Estimates, from a fitted model

ML-estimated fusion temperature [K]
PtCd₂ (P4/mmm) is 1140
Ta0.96Nb0.04C0.94 is 4019
GdO19Ta7 is 1839
Bi₂Rb₃ (C2/c) is 796
BeSiP2 is 1990
Mg₃BaF₈ is 1287
MgSi is 1164
Ni₂TiP is 1661
ClAg₃ (Pm-3m) is 909
H0.9F0.1 is 50.8
Re₂Mg is 2231
GaBe is 850
Cs₁₀Ga₁₈F₃AsO₆S₄ is 909
Cs₂Se is 919
Zn₃P (I-4) is 799
I₉K₃Sc₂ (P6₃/mmc) is 834
Fe₄V₈O₂₁ is 1614
LiCo is 929
PdFe₂Cl₈ is 541
ScSeCl is 1413
TeSi₁₂ is 1398
WPt₂ is 2356
BiK is 815
Mn₄Sc₁₁ is 1361